Surrogate-model predictions

formula  space group  system  method  remark  result
β-Ga2O3  -  vacancy of Ga next to interstitial Li  surrogate HSE06  shallow levels aren't counted  transition level above valence band (+1/0) 1.19 eV
theta-Al2O3  C2/m  one C atom in an interstitial position directly beside the La_Al substitutional defect  estimated HSE06  shallow levels aren't counted  +3/+2 level, VBM-referenced 0.56 eV
4H-SiC  -  first-neighbour pair formed by interstitial Cu and the Be_Si substitutional defect  estimated HSE06  -  complex binding energy with E_F at the conduction band's bottom 1.36 eV
HfO2  Pca21  nearest-neighbour pair of a single W atom replacing Hf and one Mo atom in place of a host Hf atom  ML-HSE06  shallow levels aren't counted  thermodynamic charge transition level (-5/-6) from the valence band 5.59 eV
β-Si3N4  P63/m  Te on N's site next to interstitial H  ML-HSE06  shallow levels aren't counted  energy of the +2/0 transition above the valence band top 2.41 eV
wurtzite AlN  -  single Ni interstitial and Si substituting for Al side by side  estimated HSE06  shallow levels aren't counted  ε(+3/+2) − E_V 0.44 eV
monoclinic ZrO2  P21/c  substitutional Cl on the O site paired with the Ba-on-Zr substitution at nearest-neighbour distance  estimated HSE06  -  energy gain upon Ba_Zr(0) + Cl_O(+3) → Ba_Zr–Cl_O(+3) 1.27 eV
zinc-blende ZnSe  F-43m  1NN complex of an interstitial F atom with the Si-on-Zn substitution  ML-estimated HSE06  shallow levels aren't counted  +1/-1 thermodynamic level (from VBM) 2.33 eV